ML estimates for known or invented materials (not calculations):

Compound & Theory & Remark & Effective work function [eV] \\
\hline
crystalline W3Th on amorphous Al2O3 & ML-DFT (r2SCAN) & a learned potential made the glass; this method failed a lab check & 3.74 \\